Learned estimates of DFT results for real and hypothetical materials:

With ML-HSE06 hybrid DFT, we obtain for CoO6SeW [P312, no. 149] a predicted Eg^dir of 3.16 eV.

With ML-r2SCAN+U, we obtain for Ca4H4O17Ti3Y3 [Pnma, no. 62] an effective electron mass in the c direction of 14.1 m_0.

With ML-r2SCAN meta-GGA, we obtain for AgNaS3U [P21/m, no. 11] an elastic tensor component C13 of 25 GPa.

Calculations on CaGa2Se4 (calcium selenogallate) [I422, no. 97] with ML-r2SCAN+rVV10 shifted to the HSE06 gap yield a predicted E_onset − Eg of 0.817 eV.